Surrogate-model predictions

Compound  Space group  System  Theory  Migration barrier [eV]
4H-silicon carbide  P6$_{3}$mc  migration of the O$_{\mathrm{Si}}$–Va$_{\mathrm{Si}}$ pair, singly positive  ML-estimated DFT-HSE06  7.68